Crystal	Theory	Remark	Hole barrier from the first layer into the second [eV]
junction between SiGe (84.375% Ge) and SiGe (59.375% Ge), pseudomorphic on Si0.25Ge0.75(110)	ML-HSE06 + SOC	this method failed a lab check	0.21
ZnTe/Hg0.0625Cd0.9375Se0.875S0.125 on ZnTe(001)	ML-HSE06 + SOC	this method failed a lab check	0.77
junction between In0.5625Al0.4375As0.875Sb0.125 and In0.375Al0.625As0.8125Sb0.1875, pseudomorphic on GaSb(001)	ML-HSE06 + SOC	this method failed a lab check	-0.02
junction between InGaAs (37.5% In) and In0.5Al0.1875Ga0.3125P, pseudomorphic on In0.9125Al0.0875As(001)	ML-HSE06 + SOC	this method failed a lab check	0.36
junction between In0.5625Al0.4375As0.375Sb0.625 and CdSTe (37.5% Te), pseudomorphic on InAs(001)	ML-HSE06 + SOC	this method failed a lab check	0.86
junction between MgSSe (68.75% Se) and In0.625Ga0.375As0.6875Sb0.3125, pseudomorphic on InP(001)	ML-HSE06 + SOC	this method failed a lab check	-2.28
junction between In0.625Al0.1875Ga0.1875As and InAs, pseudomorphic on GaSb(001)	ML-HSE06 + SOC	this method failed a lab check	0.03
junction between AlGaSb (56.25% Al) and InGaAs (43.75% In), pseudomorphic on AlSb(001)	ML-HSE06 + SOC	this method failed a lab check	0.07
junction between SiGe (25% Ge) and GeSn (6.25% Sn), pseudomorphic on GaAs(110)	ML-HSE06 + SOC	this method failed a lab check	-0.61
junction between AlGaAs (81.25% Al) and AlP, pseudomorphic on Al0.375Ga0.625P(001)	ML-HSE06 + SOC	this method failed a lab check	0.85
junction between In0.6875Al0.3125As0.8125P0.1875 and In0.8125Ga0.1875As0.8125P0.1875, pseudomorphic on InP(001)	ML-HSE06 + SOC	this method failed a lab check	-0.19
Al0.625Ga0.375As/Si0.3125Ge0.6875 on GaAs(001)	ML-HSE06 + SOC	this method failed a lab check	-0.72
junction between GaP and AlGaAs (75% Al), pseudomorphic on GaAs(110)	ML-HSE06 + SOC	this method failed a lab check	0.10
junction between InAlSb (6.25% In) and GaSb, pseudomorphic on InAs(110)	ML-HSE06 + SOC	this method failed a lab check	-0.37
junction between AlSb and In0.375Al0.5Ga0.125As0.5Sb0.5, pseudomorphic on In0.875Ga0.125As0.1875P0.8125(110)	ML-HSE06 + SOC	this method failed a lab check	0.18
junction between Al0.0625Ga0.9375As0.8125Sb0.1875 and ZnCdS (62.5% Zn), pseudomorphic on Si0.8125Ge0.1875(001)	ML-HSE06 + SOC	this method failed a lab check	1.86
junction between MgSe and In0.1875Al0.8125As0.75Sb0.25, pseudomorphic on InP(001)	ML-HSE06 + SOC	this method failed a lab check	-1.87
junction between InAsP (68.75% P) and AlGaAs (62.5% Al), pseudomorphic on GaAs(001)	ML-HSE06 + SOC	this method failed a lab check	0.28
In0.1875Al0.6875Ga0.125P/Al0.9375Ga0.0625As on GaP(001)	ML-HSE06 + SOC	this method failed a lab check	-0.48
junction between SiGe (53.125% Ge) and GeSn (3.125% Sn), pseudomorphic on Si(001)	ML-HSE06 + SOC	this method failed a lab check	-0.58
junction between Al0.375Ga0.625As0.8125P0.1875 and Hg0.3125Zn0.6875S0.6875Se0.3125, pseudomorphic on AlAs0.375P0.625(001)	ML-HSE06 + SOC	this method failed a lab check	0.71
junction between SiGe (28.125% Ge) and SiGe (18.75% Ge), pseudomorphic on AlAs0.75P0.25(110)	ML-HSE06 + SOC	this method failed a lab check	0.06
junction between SiGe (93.75% Ge) and Hg0.3125Zn0.6875S0.9375Se0.0625, pseudomorphic on Si0.5625Ge0.4375(001)	ML-HSE06 + SOC	this method failed a lab check	1.59
junction between AlGaAs (12.5% Al) and AlGaAs (68.75% Al), pseudomorphic on AlP(001)	ML-HSE06 + SOC	this method failed a lab check	0.34